Estimated by a model fitted to DFT

compound & theory & remark & work of separation [J/m²] \\
\hline
Pm$\bar{3}$m ZrIr$_3$(100) on top of R$\bar{3}$m NaYS$_2$(10$\bar{1}$4) & ML-predicted r²SCAN+rVV10 & this method failed a lab check: work of separation & 2 \\
Fm-3m ThP(100) on I4/mcm Fe2B(001) & ML-predicted r²SCAN+rVV10 & - & 2.9 \\
R$\bar{3}$m LiPb(10$\bar{1}$1) on top of Cmc2$_1$ Mg$_2$PN$_3$(100) & ML-predicted r²SCAN+rVV10 & this method failed a lab check: work of separation & 1.5 \\
P6$_3$/mmc SrIn$_2$P$_2$(0001) on top of P$\bar{3}$m1 TiS$_2$(0001) & ML-predicted r²SCAN+rVV10 & - & 1.2 \\
P2$_1$3 RhSi(111) on top of I4/mmm Mn$_2$Au(001) & ML-predicted r²SCAN+rVV10 & - & 3.6 \\
P-6m2 ZrTe(10-11) on Pnma TiB(001) & ML-predicted r²SCAN+rVV10 & - & 2.9 \\
P4$_2$/mnm MoO$_2$(100) on top of Pnnm InS(010) & ML-predicted r²SCAN+rVV10 & this method failed a lab check: work of separation & 0.2 \\
P6/mmm AlB$_2$(10$\bar{1}$2) on top of I4/mmm Y$_2$BiO$_2$(001) & ML-predicted r²SCAN+rVV10 & - & 2.6 \\
Fe(110)/Si-terminated Mo$_3$Si(110) interface & ML-predicted r²SCAN+rVV10 & this method has passed no lab check, and failed one on pairs that react & 4.2 \\
Pnma TiB(001) on top of Fm$\bar{3}$m Th(110) & ML-predicted r²SCAN+rVV10 & - & 3.5 \\
P$\bar{3}$m1 SiTe$_2$(10$\bar{1}$0) on top of P6$_3$/mmc Pt$_2$Si$_3$(0001) & ML-predicted r²SCAN+rVV10 & - & 1.6 \\
Pnnm CrB$_4$(101) on top of I$\bar{4}$2d ZnSnP$_2$(100) & ML-predicted r²SCAN+rVV10 & this method failed a lab check: work of separation & 1.6 \\
P$\bar{1}$ In$_4$Sn$_3$O$_{12}$(01$\bar{1}$) on top of Fm$\bar{3}$m Ar(111) & ML-predicted r²SCAN+rVV10 & - & 0.2 \\
Pnma Co2Si(100) on I4/mmm SrGa4(103) & ML-predicted r²SCAN+rVV10 & - & 3.2 \\
P2$_1$3 RhSi(111) on top of P$\bar{3}$m1 HfTe$_2$(0001) & ML-predicted r²SCAN+rVV10 & - & 1.4 \\
Fm$\bar{3}$m Ag(100) on top of Pnma SrZnO$_2$(001) & ML-predicted r²SCAN+rVV10 & this method failed a lab check: work of separation & 1.2 \\
P6$_3$/mmc AlTi$_4$N$_3$(0001) on top of I$\bar{4}$2d CuGaS$_2$(101) & ML-predicted r²SCAN+rVV10 & this method failed a lab check: work of separation & 3.2 \\
Pm$\bar{3}$m NbRh$_3$(111) on top of P4$_2$/mnm TiO$_2$(101) & ML-predicted r²SCAN+rVV10 & this method failed a lab check: work of separation & 2.2 \\
R$\bar{3}$ Mo$_3$Te$_4$(10$\bar{1}$1) on top of Fm$\bar{3}$m Ag(111) & ML-predicted r²SCAN+rVV10 & - & 1.1 \\
Im$\bar{3}$m V(100) on top of Fd$\bar{3}$m MgCu$_2$(100) & ML-predicted r²SCAN+rVV10 & - & 3.5 \\
Immm Ti$_3$B$_4$(001) on top of P6/mmm MgB$_2$(10$\bar{1}$0) & ML-predicted r²SCAN+rVV10 & - & 5.3 \\
Fm-3m Pd(110) on Im-3m Mo(110) & ML-predicted r²SCAN+rVV10 & - & 4.9 \\
C2/m TaTe$_2$(20$\bar{1}$) on top of P4/mbm Hf$_3$Ge$_2$(110) & ML-predicted r²SCAN+rVV10 & - & 1.6 \\
P6$_3$/mmc Hf(0001) on top of P6$_3$mc CuI(10$\bar{1}$0) & ML-predicted r²SCAN+rVV10 & this method failed a lab check: work of separation & 2.1 \\
P6/mmm YGa$_2$(10$\bar{1}$1) on top of P6$_3$/mcm Zr$_5$Al$_3$C(10$\bar{1}$0) & ML-predicted r²SCAN+rVV10 & - & 2.4 \\
Pm$\bar{3}$m CoAl(110) on top of Fm$\bar{3}$m Pd(111) & ML-predicted r²SCAN+rVV10 & - & 4.3 \\
P63/mmc Ru(0001) on P-62m CaAgAs(10-10) & ML-predicted r²SCAN+rVV10 & this method failed a lab check: work of separation & 2.9 \\
Pnma CaZrO$_3$(010) on top of Pnma SrSnO$_3$(001) & ML-predicted r²SCAN+rVV10 & - & 1.3 \\
Pmmn Cu3Al(001) on Fm-3m ScS(100) & ML-predicted r²SCAN+rVV10 & - & 1.5 \\
P63/mmc NiAs(10-10) on Fm-3m NaI(110) & ML-predicted r²SCAN+rVV10 & this method failed a lab check: work of separation & 0.3 \\
I4/mmm TiAl3(001) on P4/nmm SmSF(001) & ML-predicted r²SCAN+rVV10 & this method failed a lab check: work of separation & 2.1 \\
P2$_1$/m ZrTe$_3$(001) on top of P4$_2$/nmc Nb$_4$O$_5$(100) & ML-predicted r²SCAN+rVV10 & - & 1.7 \\